However they are worded, all statements below give machine-learned estimates of the named method's results, not calculations or measurements. Some random noise has been added.

The relaxed interfacial work of separation for a film of Pd(001) on PdCoO2(01-12) with N impurities at 4.4e14 cm⁻² at the interface (remark: this method has passed no lab check, and failed one on pairs that react), according to ML-estimated r2SCAN+rVV10, is about 1.5 J/m².
Using ML-estimated r2SCAN+rVV10, we find that the relaxed work of separation for the La(111)/B-terminated Ta2B(001) boundary decorated with an amount of N equivalent to 1.00 ML (remark: this method has passed no lab check, and failed one on pairs that react) is 2.6 J/m².
Note on the defect in diamond-cubic Ge made by adding the C interstitial to a cluster of one Se substituted next to a vacancy: sequential binding energy (energy with which the preformed neutral cluster holds one further neutral interstitial) with ML-estimated HSE06 hybrid DFT is 3.7 eV.
Using ML-estimated HSE06 hybrid DFT, we find that the interstitial binding energy (relative to the existing neutral cluster and a distant neutral interstitial, positive if bound) for Mn at an interstitial site held at the vacancy-dopant cluster ZnV in diamond cubic Si is 2.6 eV.
The value we adopt for the ML-estimated r2SCAN meta-GGA segregation energy per dopant atom of the Be_Si substitutional defect where LaSi2 meets SiGe(110) (remark: an idealized interface) is about -1.0 eV.
If ML-estimated r2SCAN meta-GGA is used for an interstitial Co atom at the boundary between SiGe(001) and a film of Sr5Si3 (remark: an idealized interface), the resulting segregation energy is -1.18 eV.
For the sequential binding energy (energy with which the preformed neutral cluster holds one further neutral interstitial) of the Nb interstitial held at the vacancy-dopant cluster As3V in Si, ML-estimated HSE06 hybrid DFT yields 1.9 eV.
The binding energy (positive if they attract) (between neutral defects) obtained with ML-estimated HSE06 hybrid DFT for the Mn_{Ge}-Co_{i} complex in α-quartz GeO2 (P3_121, no. 152) is 4.21 eV.
The ML-estimated r2SCAN meta-GGA number for the minimum segregation energy (interface minus semiconductor interior, at the most favourable site) of interstitial Sc located at the Ge(111)/Hf3Si2 boundary (remark: an idealized interface) is -3.3 eV.
Result for the Ti3Cu4/Si(001) heterointerface hosting a substitutional Bi atom (remark: an idealized interface), ML-estimated r2SCAN meta-GGA level, segregation energy (best interface site versus semiconductor bulk, negative values favour pile-up): about -1.24 eV.
ML-estimated r2SCAN meta-GGA predicts the energy of segregation (dopant at the optimal interface site minus dopant in the semiconductor) for an interstitial Na atom at the interface of Ta5Si3 on SiGe(001) (remark: an idealized interface) to be about -1.6 eV.
The ML-estimated r2SCAN meta-GGA functional places the dopant segregation energy for Te substituting for Si at the interface of Si(001) with an overlayer of HfGe (remark: an idealized interface) at about -1.8 eV.
Within the ML-estimated r2SCAN+rVV10 approximation, the work of adhesion (energy per area to part the interface into relaxed surfaces, leaving the impurity where the energy is lower) for Nb(110) deposited over an amount of C equivalent to 1/3 ML on LaScO3(010) (remark: this method failed a lab check: a work of adhesion's change between two substrates) takes the value 3.0 J/m².
ML-estimated HSE06 hybrid DFT predicts the E_bind (energy cost of separating the pair) for neutral defects for a vanadium-for-germanium substitution adjacent to the silver interstitial in zinc blende SiGe (atomically ordered alloy) to be about 1.67 eV.
The ML-estimated r2SCAN meta-GGA relaxed separation energy per unit area for Sn(100) in contact with MoO2(010) across an interface containing C at a dose of 4.7e14 cm^-2 (remark: not checked against measurements) is about 0.1 J/m².
